Surrogate-model predictions

YCuS2(100) [Pnma]/La2O2S(01-11) [P-3m1]; ML-predicted r²SCAN+rVV10; work of separation 0.76 J/m²
AlB2(0001) [P6/mmm]/NaMgAs(001) [P4/nmm]; ML-predicted r²SCAN+rVV10 (remark: this method failed a lab check: work of separation); work of separation 0.69 J/m²
Ru(10-10) [P6_3/mmc]/Sn(110) [I4_1/amd]; ML-predicted r²SCAN+rVV10; work of separation 3.47 J/m²
InGaAs2(112) [P-4m2] [zincblende (110)]/Al2O3(100) [C2/m]; ML-predicted r²SCAN+rVV10; work of separation 0.32 J/m²